the barium silver selenide BaAg2Se2 in C2/m was studied in ML-r2SCAN+rVV10, where its valence-band hole effective mass equals 0.7 mₑ. Within ML-r2SCAN+rVV10, without spin-orbit coupling, averaged at 300 K, over all directions, the gadolinium gallium telluride GdGaTe3 in R3m is found to have an average hole effective mass of 0.6 mₑ. Within ML-r2SCAN+rVV10, C17H15N2O2 in Cc is found to have a valence-band hole effective mass of 11 mₑ. Within ML-DFT (r2SCAN), Li2RuCl2F4 in P-1 is found to have a valence-band hole effective mass of 9 mₑ.